{"formula": "PbTi0.5Zr0.5O3/Ba0.5Pb0.5Sn0.25Ti0.75O3 heterostructure, (001) orientation, at the in-plane lattice constant of LaGaO3", "xc": "an ML model of a dielectric-dependent hybrid + SOC", "remark": "this method failed a lab check", "CBO (second layer relative to the first layer) [eV]": -0.68}
{"formula": "orthorhombic RbSH·H2O", "sg": "Cmc2_1, #36", "xc": "ML-r2SCAN meta-GGA", "ion-clamped dielectric constant (r²SCAN)": 2.57}